Estimates, from a fitted model

ML-estimated total thermal conductivity [W/(m K)]:
Pb₃V₅Al₄ is 4.50
BiGaTe₂O is 0.97
CaH₄SeO₆ is 1.37
ZrRhP is 8.2
CdPr₄As₄Se is 1.65
ZrBeO3 is 10.1
KTa₀.₈₇P₀.₁₃O₃ is 3.64
GeTe₃Y is 1.29
O14Se3Ta2 is 3.99
HSi₂ is 18.1
NaY₀.₂₈Lu₀.₇₂F₄ is 3.18
PtKTe₂ is 1.74
YSbRu is 11.4
SnGa₂SrS₆ is 0.99
LiGaF4 is 4.91
Fe₂Ge₂O₇ is 8.4
CeCd4Sb12 is 1.78
WO1.5Se0.5 is 16.3
CaSi₄NiO₁₀ is 3.11
I4̄2d ZnSiP₁.₇₅As₀.₂₅ is 12.5
C2/c Cs0.79Rb0.21GaS2 is 1.11
Tb6CdH2O11 is 1.56
InTa4Ga8 is 12.1
YSbS₄ is 1.70